README: all listed values are machine-learned estimates of what the stated method would give and should not be cited as calculations or measurements. Some random noise has been added.

The segregation energy (energy change on moving the dopant from inside the semiconductor to its most stable interface site) for NbCrN on Si(001) with substitutional carbon on the Si site at the interface (remark: an idealized interface), according to ML-predicted r²SCAN, is about -0.70 eV.
Property: interface segregation energy; system: boron at a site normally held by Si at the Lu (hcp)/SiGe(001) interface (remark: an idealized interface); ML-predicted r²SCAN value: -0.43 eV.
With exchange and correlation described by ML-predicted r²SCAN, the segregation energy per dopant atom for interstitial scandium at the junction of YSi and SiGe(110) (remark: an idealized interface) is about -1.4 eV.
Going by ML-predicted r²SCAN, the segregation energy (minimum dopant energy over interface sites minus its energy within the semiconductor) for a single scandium interstitial at the interface that Ge(001) forms with amorphous La0.6Al0.4O1.5 (remark: an idealized interface; a learned potential made the glass) should be -7.4 eV.
Going by ML-predicted r²SCAN, the minimum segregation energy (interface minus semiconductor interior, at the most favourable site) for the Zr2Si (relaxed from COD 2310931)/SiGe(001) interface with zirconium at an interstitial site (remark: an idealized interface) should be -2.4 eV.
The entry for an interface between Ca5Ge3 and Ge(001) containing iron at an interstitial site (remark: an idealized interface) records the ML-predicted r²SCAN best-site segregation energy (interface minus semiconductor interior) as -1.7 eV.
